Machine-learning estimates, not calculations

## zinc-blende AlAs (F-43m), nearest-neighbor pair of P at an As site and C on the As site
ML-HSE06 results
Fermi-level-dependent binding energy at the valence band's top: -0.01 eV

## HfZrO4 (Pc), Sc on Hf's site next to a vacancy of Hf, an ordered alloy
ML-estimated HSE06 results
neutral-state association energy: 0.74 eV

## wurtzite GaN (P63mc), nearest-neighbor pair of a copper atom at an interstitial site and lutetium at a gallium site
ML-predicted HSE06 results
fixed-charge binding energy for Lu_Ga(0) + Cu_i(+2) → Lu_Ga–Cu_i(+2): 0.23 eV

## wurtzite AlN, Be on Al's site next to interstitial Na
ML-predicted HSE06 results
energy released by the reaction Be_Al(0) + Na_i(+1) → Be_Al–Na_i(+1): 0.49 eV

## α-quartz SiO2, complex of scandium in place of one silicon atom and a missing oxygen atom
ML-HSE06 results
binding energy of the -1 complex: 0.4 eV

## silicon, S_Si-Cu_i complex
ML-estimated HSE06 results
binding energy for all-neutral constituents: 1.14 eV

## 3C-SiC, one La atom in place of a host Si atom immediately neighbouring Lu substituting for Si
surrogate HSE06 results
binding energy, neutral complex from neutral partners: 0.57 eV

## monoclinic ZrO2, nearest-neighbor pair of Te on the O site and La at a Zr site
ML-HSE06 results
binding energy, neutral complex from neutral partners: 1.81 eV

## monoclinic HfO2, Cu_i defect as a nearest neighbour of substitutional Li on the Hf site
estimated HSE06 results
complex binding energy for total charge -2: 1.91 eV

## zinc-blende GaP, interstitial Cl atom in the first coordination shell of the C-on-P substitution
ML-HSE06 results
equilibrium binding energy at the valence band's top: 1.06 eV

## InGaZnO4 (P2/m), first-neighbour pair formed by a vacancy on the O sublattice and Ge at a site normally held by Zn, an ordered alloy
ML-HSE06 results
binding energy for E_F pinned at mid-gap: -1.39 eV